Machine-learning estimates for materials that may not exist (not first-principles results):

When Na₂Ti₂O₅ [C2/m] is calculated with ML-r2SCAN meta-GGA, the optical dielectric constant calculated with r2SCAN is 3.54.

We ran ML-r2SCAN+rVV10 on ScO(OH) [P21/m] and found that its ΔHf is -2.85 eV atom⁻¹.